Approximate values: calculated results with some random noise added.

Q: What is the approximate r2SCAN (VASP, on a learned potential's structure, coarse mesh) segregation energy per point defect for the Σ11(113) molybdenum grain boundary co-doped with carbon and sulfur at interstitial positions 1 and 3 respectively and with the host atom removed from its largest-volume site? A: about -1.02 eV.
Q: What is the approximate r2SCAN complex binding energy (isolated defects minus complex) for V_O⁰ + V_O⁰ -> (V_O–V_O)⁰ for a vacancy of O next to a vacancy of O in monoclinic HfO2 (P21/c)? A: about 0.11 eV.
According to approximate HSE06, the acceptor ionization energy (0/-) for Mg at the Si position paired with O at the C position in 4H-SiC equals 2.57 eV.
For CdCl2 on SnSe2, the approximate r2SCAN+rVV10 with HSE06 band edges Ec(CdCl2) - Ec(SnSe2) is 1.19 eV.
Approximate HSE06 puts the migration barrier along [0 0 1] for B migration by the interstitial mechanism in SnO2 (P42/mnm, rutile, charge +3) at 1.0 eV.
The approximate PBE0 data give the E(0/2-) - E_VBM for Ga on Zr's site next to Ga on Zr's site in monoclinic ZrO2 (P21/c) as about 1.92 eV.
For the Em (3D, upper bound) for Cr_i migration in La2O3 (P-3m1, hexagonal, +3 charge state, unpaired electrons: 3) (remark: The lowest form's or the saddle's largest moves, in the smaller cell and then in HSE06, add up to over 0.8 Å, so HSE06's value is less sure), the approximate r2SCAN value is about 3.0 eV.
Here the metastable E(-/2-) - E_VBM for Si at the Hf position paired with Si at the Hf position in HfZrO4 (Pc, ordered alloy) (remark: some electrons of Si_Hf–Si_Hf(-2) may be the host's own) is given by approximate HSE06 as 4.65 eV.
Based on approximate dielectric-dependent hybrid with spin–orbit coupling, the Ec(BaTiO3) - Ec(La0.5Y0.5ScO3) for the La0.5Y0.5ScO3/BaTiO3 heterojunction, strained to La0.5Y0.5ScO3 (001) (remark: this method failed a lab check: barrier for electrons) is estimated at -2.7 eV.
In approximate r2SCAN, the metastable E(3+/2+) - E_VBM associated with C at the O position paired with an O vacancy in quartz (SiO2) (P3221) (remark: C_O–v_O(+2) has rearranged away from the named sites; the host may rearrange around C_O–v_O(+2); a lower state of C_O–v_O(+2) may be missing; C_O–v_O(+2) may not be converged) is about -1.0 eV.
What does approximate r2SCAN give for the energy at the Ga site in the second atomic layer of Al0.25Ga0.75As relative to the main interface site of scandium substituted for aluminum or gallium at the interface between Al0.25Ga0.75As and the GaAs(001) substrate (at a coverage of 1.56 × 10¹⁴ atoms cm⁻²)? 0.01 eV.
